Properties predicted by machine learning for materials that may not exist

Compound	Space group	Case	Functional	Remark	Result
interface between ScSn2 and α-Ga2O3(0001)	-	-	ML-r2SCAN with HSE06 band edges	this method failed a lab check	n-type SBH 0.18 eV
PtBe2	Fm-3m	(100) surface	ML-r²SCAN	-	work function Φ 4.49 eV
amorphous Si53W33Ta14 oxide	-	-	ML-r2SCAN with HSE06's shift	a learned potential made the glass; this method failed a lab check	predicted Tauc gap 4.40 eV
KPbCr2F9	Pnma, orthorhombic	-	ML-r2SCAN+U	-	effective mass of holes 14.1 m_0
CaCu5In7	Imm2, orthorhombic	-	ML-r²SCAN	-	E_f -0.14 eV per atom
CuAl3P2Se2	P-4m2	Se vacancy	ML-r2SCAN with HSE06 band edges	further charges may be stable	acceptor ionization energy (0/-) 1.07 eV
GaAs0.5Sb0.5/In0.8125Ga0.1875As0.0625P0.9375 (substrate: In0.9375Ga0.0625P(001))	-	-	ML-HSE06 + SOC	this method failed a lab check	valence band offset ΔEv (positive if lower in In0.8125Ga0.1875As0.0625P0.9375) 0.77 eV
ML Sb2Te3 supported on VN(100)	-	-	ML-r2SCAN+rVV10	-	Wad (unrelaxed) 0.54 J/m²
amorphous Si71C29 at 2.241 g/cm³	-	-	ML-r2SCAN+rVV10	a learned potential made the glass	formation energy per atom (E_form) 0.34 eV per atom
BaCu2ZrS4	I222, orthorhombic	-	ML-r²SCAN	-	me* 0.96 m_0
non-crystalline NbTiTaZrOx (Nb:Ti:Ta:Zr = 33:28:28:11)	-	-	ML-r²SCAN	a learned potential made the glass	low-frequency dielectric constant 23.5
RhSb2 (rhodium diantimonide)	I4/mcm, tetragonal	(110) facet	ML-RPBE	-	DFT (RPBE) adsorption energy for Cl* -0.30 eV